Surrogate-model predictions

| crystal | method | remark | work of separation [J/m^2] |
|---|---|---|---|
| cubic Nb3Pt (110)/cubic YB12 (110) junction | surrogate r2SCAN+rVV10 | - | 5.2 |
| trigonal PtSe2 (0001)/rhombohedral RbSmS2 (0001) junction | surrogate r2SCAN+rVV10 | this method failed a lab check: work of separation | 0.26 |
| cubic Fe3Al (110)/orthorhombic BaPdS2 (010) junction | surrogate r2SCAN+rVV10 | this method failed a lab check: work of separation | 1.54 |
| cubic Ta (100)/hexagonal MoSe2 (0001) junction | surrogate r2SCAN+rVV10 | this method failed a lab check: work of separation | 1.76 |
| tetragonal WSi2 (101)/TiSi2 (021) (Cmcm) junction | surrogate r2SCAN+rVV10 | - | 2.71 |
| Sr (001)/Ca-terminated CaSnO3 (010) stack | surrogate r2SCAN+rVV10 | this method failed a lab check: a work of adhesion's change between two substrates | 1.1 |
| orthorhombic RuSb2 (101)/cubic Ge (111) junction | surrogate r2SCAN+rVV10 | - | 2.03 |
| cubic BeS (100)/rhombohedral NiTiO3 (10-11) junction | surrogate r2SCAN+rVV10 | - | 1.68 |